Surrogate-model predictions

Ir2Si(001)/MnPS3(001) was studied in ML-r²SCAN+rVV10 (remark: this method failed a lab check: work of separation), where its interface separation energy equals 0.8 J/m2.

KH(110)/GeSe(001) was studied in ML-r²SCAN+rVV10, where its interface separation energy equals 0.8 J/m2.

Within ML-r²SCAN+rVV10, NbRu(110)/tetragonal BaTiO3(100) (remark: this method failed a lab check: work of separation) is found to have an interface separation energy of 2.6 J/m2.

ZnSe(100)/SrSnO3(101) was studied in ML-r²SCAN+rVV10, where its interface separation energy equals 1.1 J/m2.

Within ML-r²SCAN+rVV10, YH2(110)/Pd2B(010) is found to have an interface separation energy of 2.4 J/m2.

NbIr3(111)/Ru(10-11) was studied in ML-r²SCAN+rVV10, where its interface separation energy equals 5.9 J/m2.

Ti2InN(0001)/Pd7Se2(10-1) was studied in ML-r²SCAN+rVV10, where its interface separation energy equals 4.7 J/m2.

TiRu(111)/Sm(0001) was studied in ML-r²SCAN+rVV10, where its interface separation energy equals 3.9 J/m2.

Within ML-r²SCAN+rVV10, ZnSiN2(010)/InTaO4(010) is found to have an interface separation energy of 2.3 J/m2.

the Pt(001)–B-terminated TiB2(0001) (aluminium diboride type) interface was studied in ML-r²SCAN+rVV10 (remark: this method has passed no lab check, and failed one on pairs that react), where its work of interfacial separation per unit area equals 5.1 J/m2.

Within ML-r²SCAN+rVV10, Cr2AlC(10-10)/NiAl(110) is found to have an interface separation energy of 2.4 J/m2.

TiTc(100)/RuO2(110) was studied in ML-r²SCAN+rVV10, where its interface separation energy equals 6.1 J/m2.